Machine-learning estimates, not calculations

Calculations on the Cd-Zr pair (Cd$_{Si}$–Zr$_{Si}$) in β-trisilicon tetranitride [No. 176] with ML-predicted hybrid DFT (HSE06) (remark: shallow levels aren't counted) yield a transition level ε(−1/−2) measured from the VBM of 1.71 eV. Calculations on C on Al's site next to P on Al's site in wurtzite AlN [P63mc] with estimated hybrid DFT (HSE06) (remark: shallow levels aren't counted) yield a transition level ε(−2/−3) measured from the VBM of 5.13 eV. Calculations on the Lu-N pair (Lu$_{Sc}$–N$_{O}$) in C-type scandium(III) oxide with ML-predicted hybrid DFT (HSE06) (remark: shallow levels aren't counted) yield a transition level ε(+2/+1) measured from the VBM of 1.86 eV. With ML-predicted hybrid DFT (HSE06), we obtain for the Nb-vacancy pair (Nb$_{Ga}$–v$_{As}$) in gallium(III) arsenide (GaAs) (remark: shallow levels aren't counted) a transition level ε(+2/+1) measured from the VBM of 0.2 eV. With ML-estimated hybrid DFT (HSE06), we obtain for the C-F pair (C$_{Ga}$–F$_{i}$) in monoclinic gallia (remark: shallow levels aren't counted) a transition level ε(+2/+1) measured from the VBM of 0.46 eV. Calculations on the Mo-Cu pair (Mo$_{Hf}$–Cu$_{i}$) in monoclinic hafnium dioxide with estimated hybrid DFT (HSE06) (remark: shallow levels aren't counted) yield a transition level ε(+2/+1) measured from the VBM of 2.98 eV. With ML-hybrid DFT (HSE06), we obtain for the Lu-vacancy pair (Lu$_{Si}$–v$_{Si}$) in α-quartz silicon dioxide (remark: shallow levels aren't counted) a transition level ε(0/−1) measured from the VBM of 2.18 eV. With surrogate hybrid DFT (HSE06), we obtain for C on O's site next to Fe on Ti's site in anatase TiO2 [I41/amd] (remark: shallow levels aren't counted) a transition level ε(0/−1) measured from the VBM of 3.53 eV. With surrogate hybrid DFT (HSE06), we obtain for C on O's site next to Ta on In's site in bixbyite In2O3 [Ia-3] (remark: shallow levels aren't counted) a transition level ε(+1/0) measured from the VBM of 2.36 eV. Calculations on interstitial C next to interstitial Co in monoclinic ZrO2 [P21/c] with ML-predicted hybrid DFT (HSE06) (remark: shallow levels aren't counted) yield a transition level ε(+1/0) measured from the VBM of 3.26 eV. With surrogate hybrid DFT (HSE06), we obtain for the Sc-Se pair (Sc$_{Si}$–Se$_{Si}$) in 4H-carborundum (remark: shallow levels aren't counted) a transition level ε(0/−1) measured from the VBM of 2.58 eV. Calculations on the vacancy-Be pair (v$_{N}$–Be$_{i}$) in gallium(III) nitride (GaN) with estimated hybrid DFT (HSE06) (remark: shallow levels aren't counted) yield a transition level ε(+3/+1) measured from the VBM of 1.56 eV. With ML-hybrid DFT (HSE06), we obtain for the Ag-As pair (Ag$_{Hf}$–As$_{O}$) in monoclinic ordered Hf$_{0.5}$Zr$_{0.5}$O$_{2}$ [No. 7] (atomically ordered alloy) (remark: shallow levels aren't counted) a transition level ε(+5/+4) measured from the VBM of 0.61 eV. Calculations on vanadium at a substitutional site paired with N at an interstitial site in cubic diamond (carbon) with ML-hybrid DFT (HSE06) (remark: shallow levels aren't counted) yield a transition level ε(+1/0) measured from the VBM of 1.17 eV. Calculations on Mn on Mg's site next to O on Mg's site in MgO [Fm-3m] with estimated hybrid DFT (HSE06) (remark: shallow levels aren't counted) yield a transition level ε(+2/+1) measured from the VBM of 1.96 eV. With ML-hybrid DFT (HSE06), we obtain for the Ga-N pair (Ga$_{S}$–N$_{i}$) in 2H-tungsten disulphide [No. 194] (remark: shallow levels aren't counted) a transition level ε(0/−1) measured from the VBM of 1 eV. With ML-hybrid DFT (HSE06), we obtain for the Ga-Ta pair (Ga$_{O}$–Ta$_{Ge}$) in quartz-type germanium oxide (remark: shallow levels aren't counted) a transition level ε(+1/0) measured from the VBM of 2.77 eV. Calculations on F on O's site next to interstitial Cr in alpha-Al2O3 [R-3c] with ML-predicted hybrid DFT (HSE06) (remark: shallow levels aren't counted) yield a transition level ε(+4/+3) measured from the VBM of 1.27 eV. With ML-predicted hybrid DFT (HSE06), we obtain for the C-I pair (C$_{N}$–I$_{N}$) in h-boron nitride (remark: shallow levels aren't counted) a transition level ε(+1/−1) measured from the VBM of 4.43 eV. Calculations on the Ge-Be pair (Ge$_{Si}$–Be$_{i}$) in elemental silicon (Si) with ML-estimated hybrid DFT (HSE06) (remark: shallow levels aren't counted) yield a transition level ε(+2/0) measured from the VBM of 0.49 eV. With surrogate hybrid DFT (HSE06), we obtain for W on Ga's site next to a vacancy of Sb in zinc-blende GaSb [F-43m] (remark: shallow levels aren't counted) a transition level ε(0/−1) measured from the VBM of 0.54 eV. Calculations on the La-N pair (La$_{Ga}$–N$_{O}$) in monoclinic indium gallium zinc oxide (InGaZnO$_{4}$) [No. 10] (atomically ordered alloy) with ML-predicted hybrid DFT (HSE06) (remark: shallow levels aren't counted) yield a transition level ε(+2/0) measured from the VBM of 1.23 eV. Calculations on the C-Mo pair (C$_{La}$–Mo$_{La}$) in rhombohedral perovskite lanthanum aluminum oxide with ML-predicted hybrid DFT (HSE06) (remark: shallow levels aren't counted) yield a transition level ε(−1/−2) measured from the VBM of 3.97 eV. With ML-predicted hybrid DFT (HSE06), we obtain for P on Si's site next to Zn on Si's site in ZrSiO4 [I41/amd] (remark: shallow levels aren't counted) a transition level ε(0/−1) measured from the VBM of 1.37 eV. Calculations on the In-O pair (In$_{Cd}$–O$_{Te}$) in cadmium(II) telluride (CdTe) with ML-predicted hybrid DFT (HSE06) (remark: shallow levels aren't counted) yield a transition level ε(+1/−1) measured from the VBM of 1.49 eV. Calculations on the Ge-Ta pair (Ge$_{W}$–Ta$_{W}$) in 2H-tungsten(IV) selenide with ML-predicted hybrid DFT (HSE06) (remark: shallow levels aren't counted) yield a transition level ε(−2/−3) measured from the VBM of 1.21 eV. Calculations on the P-Sn pair (P$_{Si}$–Sn$_{Si}$) in zircon-type hafnium orthosilicate with ML-estimated hybrid DFT (HSE06) (remark: shallow levels aren't counted) yield a transition level ε(−1/−3) measured from the VBM of 6.03 eV.